Machine-learning estimates, not calculations

Formula	Theory	Work of separation [J/m2]
P-43m Cu3VSe4(110) on P63/mmc WS2(0001)	ML-predicted r2SCAN+rVV10	0.43
P63/m Nb3Se4(10-10) with a Pbam Ti9Se2(010) overlayer	ML-predicted r2SCAN+rVV10	1.51